Rough figures, taken from calculations and perturbed at random

wurtzite AlN [P63mc], Sc on Al's site next to a vacancy of N by approximate HSE06 hybrid DFT => pairing energy for (Sc<sub>Al</sub>-Va<sub>N</sub>)<sup>•</sup> from Sc<sub>Al</sub><sup>×</sup> + Va<sub>N</sub><sup>•</sup> (energy cost of separating the pair) 0.42 eV
rutile SnO<sub>2</sub>, Al<sub>Sn</sub>–Zn<sub>Sn</sub> pair by approximate HSE06 hybrid DFT (remark: the host may rearrange around Al_Sn–Zn_Sn(0); the host may rearrange around Zn_Sn(+2)) => pairing energy for Fermi level at the valence band maximum (energy cost of separating the pair) 0.3 eV
Ge-I, Al<sub>Ge</sub>–Va<sub>Ge</sub> pair by approximate HSE06 hybrid DFT (remark: Al_Ge–v_Ge(-2) may not be converged) => pairing energy for Fermi level in the middle of the gap (energy cost of separating the pair) 0.4 eV
InGaZnO4 [P2/m], Sn on In's site next to interstitial O, an ordered alloy by approximate HSE06 hybrid DFT => pairing energy for (Sn<sub>In</sub>-O<sub>i</sub>)<sup>•</sup> from Sn<sub>In</sub><sup>•</sup> + O<sub>i</sub><sup>×</sup> (energy cost of separating the pair) -0.02 eV